Q: What does ML-r2SCAN+rVV10 give for Cl4GaTl (Pnma, #62)?
A: The estimated Eg is 4.69 eV.

Q: What does ML-r2SCAN+rVV10 give for Cd2Sn2SbP3 (C2)?
A: The estimated Eg is 0.41 eV.

Task: estimate the ML-r2SCAN+U result for SrCr(PO4)2 (C2/m).
Answer: estimated Eg 0.39 eV

Task: estimate the ML-r2SCAN meta-GGA result for B7InPt14Rh30VY14 (P-31m, #162).
Answer: estimated Eg 0.00 eV

Task: estimate the ML-r2SCAN+U result for Co3O6Tl (C2/m, #12).
Answer: estimated Eg 1.47 eV

Q: What does ML-r2SCAN+rVV10 give for C2H8N8O6Sr (C2/c)?
A: The estimated Eg is 3.54 eV.

Q: What does ML-r2SCAN meta-GGA give for AsCrZr (Pnma, #62)?
A: The estimated Eg is 0.00 eV.

Q: What does ML-r2SCAN meta-GGA give for GaIr2PSTe (P-4m2, #115)?
A: The estimated Eg is 0.06 eV.